# Approximate values from a learned model for real and hypothetical materials

Hf2Ga3 on an InAlP2(110) substrate by ML-r²SCAN => interface energy 0.64 J/m^2
amorphous Hf62Si38 oxynitride with 40% N by ML-r2SCAN+rVV10 (remark: a learned potential made the glass) => mass density 7.38 g/cm^3
Sc3CoC4 on a Si(100) substrate by ML-r2SCAN with HSE06 band edges (remark: this method failed a lab check) => Schottky barrier height for electrons 0.23 eV
MoAg3Cl8 [C222, No. 21] by ML-HSE06 => estimated band gap 0.00 eV
SnBiAgTe3 [P21/m, No. 11], diffusion of interstitial Ag, ion charge: 1, path: the easiest by ML-HSE06 on a learned potential's paths => E_mig 0.42 eV
PtPd2Y8 [C2/m, No. 12] by ML-r²SCAN => bulk elastic modulus 60 GPa
KTaO3/Sr0.5Ca0.5Sn0.25Ti0.75O3 on KNbO3(001) by an ML model of a dielectric-dependent hybrid with spin–orbit coupling (remark: this method failed a lab check) => barrier height for electrons going from the first layer to the second layer 0.22 eV
amorphous Al0.62Si0.31La0.07O0.828N0.552 by ML-r²SCAN (remark: a learned potential made the glass) => formation energy -2.31 eV atom⁻¹